Machine-learning estimates, not calculations

ferroelectric orthorhombic HfO2, complex of B at a Hf site and P on the Hf site / ML-HSE06 / binding energy (positive if they attract) (B_Hf(-1) + P_Hf(-1) → B_Hf–P_Hf(-2)): 0.84 eV
4H-SiC, nearest-neighbor pair of a Na_i interstitial and substitutional S on the Si sublattice / ML-HSE06 / binding energy associated with S_Si(0) + Na_i(+1) → S_Si–Na_i(+1): 0.72 eV
sapphire (Al2O3), As on the O sublattice next to an extra C atom between lattice sites / estimated HSE06 / binding energy, neutral complex from neutral partners: 2.34 eV
tetragonal ZrO2 (P42/nmc), vanadium interstitial migration, 5+ charge state / ML-predicted r2SCAN meta-GGA / migration barrier: 2.36 eV